Estimated by a model fitted to DFT

1. IrO₂(110) covered by Cd(0001): ML-predicted r2SCAN+rVV10 (remark: this method has passed no lab check, and failed one on pairs that react) work of interfacial separation per unit area 1.8 J m⁻²
2. rhombohedral Ti₅Al₂C₃(0001)/tetragonal Hf₂Ge(101) interface: ML-predicted r2SCAN+rVV10 interface separation energy 3.5 J m⁻²
3. cubic AuZn(110)/tetragonal Nb₅Ge₃(211) interface: ML-predicted r2SCAN+rVV10 interface separation energy 2.8 J m⁻²
4. P-6m2 NbN(10-11) on Pm-3m ScPd3(110): ML-predicted r2SCAN+rVV10 interface separation energy 3.8 J m⁻²
5. trigonal SrMg₂Sb₂(0001)/rhombohedral RbHoSe₂(0001) interface: ML-predicted r2SCAN+rVV10 interface separation energy 0.2 J m⁻²
6. cubic YMg(110)/cubic RuGe(110) interface: ML-predicted r2SCAN+rVV10 (remark: this method failed a lab check: work of separation) interface separation energy 2.9 J m⁻²
7. cubic ScSb(100)/trigonal CaCd₂P₂(101̄1) interface: ML-predicted r2SCAN+rVV10 (remark: this method failed a lab check: work of separation) interface separation energy 0.8 J m⁻²
8. TaN(112̄0) [P6̄2m]/tetragonal NdSF(001) interface: ML-predicted r2SCAN+rVV10 (remark: this method failed a lab check: work of separation) interface separation energy 0.6 J m⁻²
9. cubic CaO(100)/tetragonal Ba₂PbO₄(001) interface: ML-predicted r2SCAN+rVV10 interface separation energy 0.7 J m⁻²
10. tetragonal CaWO₄(101)/trigonal MgO₂H₂(0001) interface: ML-predicted r2SCAN+rVV10 interface separation energy 0.7 J m⁻²
11. cubic Mo(100)/cubic Na₃OCl(100) interface: ML-predicted r2SCAN+rVV10 (remark: this method failed a lab check: work of separation) interface separation energy 2.3 J m⁻²
12. Pm-3m BaZrO3(110) on Fm-3m PbSe(100): ML-predicted r2SCAN+rVV10 interface separation energy 0.7 J m⁻²
13. diamond-structured C(111) covered by Ca(001): ML-predicted r2SCAN+rVV10 (remark: this method failed its lab check) work of interfacial separation per unit area 1.5 J m⁻²
14. cubic V(100)/monoclinic TiO(201̄) interface: ML-predicted r2SCAN+rVV10 interface separation energy 4.5 J m⁻²
15. trigonal SrSb₂O₆(112̄0)/rhombohedral LiRhO₂(0001) interface: ML-predicted r2SCAN+rVV10 interface separation energy 1.1 J m⁻²
16. I4/mmm In(110) on I41/amd TbAsO4(110): ML-predicted r2SCAN+rVV10 (remark: this method failed a lab check: work of separation) interface separation energy 0.5 J m⁻²